Estimates from a network trained on simulations for real and hypothetical materials (not first-principles results).

With ML-r2SCAN, we obtain for Ba3Mg2Cu2As4 [P-3m1] an electronic dielectric constant of 10.1.

With ML-r²SCAN+U+rVV10 and HSE06, we obtain for (GaO)2F4·3H2O [C2/c] an electronic dielectric constant of 2.30.

With ML-r2SCAN, we obtain for (NO2)8(AsClF5)(AsF6)7 [Amm2] an ε_∞ (r2SCAN) of 2.10.

Calculations on CaCoF5 [C2/c] with ML-HSE06 yield an electronic dielectric constant of 2.26.

Calculations on boron selenide [I213] with ML-r2SCAN yield an ε_∞ (r2SCAN) of 4.27.

With ML-r2SCAN, we obtain for LiNpO3 [Pmn21] an electronic dielectric constant of 5.02.

Calculations on HfGe2O6 [C2/c] with ML-r2SCAN yield an electronic dielectric constant of 3.24.

Calculations on Pb2VWO6 [C2/m] with ML-HSE06 yield an electronic dielectric constant of 6.83.

With ML-r2SCAN, we obtain for Tl4PtO4 [I-4] an ε_∞ (r2SCAN) of 8.5.

With ML-HSE06, we obtain for bismuth arsenate [I41/amd] an electronic dielectric constant of 4.17.

With ML-HSE06, we obtain for VFeAs3O11 [P21] an electronic dielectric constant of 3.58.

With ML-r2SCAN, we obtain for sodium indate [R-3m] an ε_∞ (r2SCAN) of 3.51.